Surrogate-model predictions

* diamond, Ti_C–V_C pair, q = +1: estimated HSE06 diffusion barrier 8.47 eV
* SiC, Hf_Si with a neighbouring V_Si in charge state -2, 3C: surrogate r2SCAN migration enthalpy 3.88 eV
* zinc-blende InP, +4 state of interstitial W: estimated HSE06 migration barrier 2.04 eV
* CdTe (F-43m), W_Cd-V_Cd pair carrying total charge -2, zinc-blende: ML-predicted r2SCAN kinetic barrier to long-range diffusion 1.55 eV
* quartz-type GeO2, interstitial Fe atoms [0]: ML-predicted HSE06 diffusion barrier 0.32 eV
* MgO, Pt in interstitial configuration [0], rock-salt: ML-estimated HSE06 activation energy for migration 0.82 eV
* Ge (Fd-3m), interstitial Hf atoms with charge +2, diamond-cubic: ML-estimated HSE06 migration barrier 1.76 eV
* hcp Ti, Sb_Ti + V_Ti complex: ML-estimated r2SCAN long-range migration barrier 0.75 eV